Machine-learning estimates, not calculations

compound & method & remark & work per unit area to separate the interface into two free surfaces [J m-2] \\
\hline
Zn(10-10)/CaHCl(001) & surrogate r2SCAN+rVV10 & this method failed a lab check: work of separation & 0.27 \\
CoAl(100)/ThOS(001) & surrogate r2SCAN+rVV10 & this method failed a lab check: work of separation & 3.13 \\